At the ML-HSE06+SOC level, Hg0.625Cd0.375S0.3125Se0.6875/ZnTe on CdSe0.75Te0.25(110) (remark: this method failed a lab check) shows a conduction band offset of ZnTe with respect to Hg0.625Cd0.375S0.3125Se0.6875 of 1.7 eV.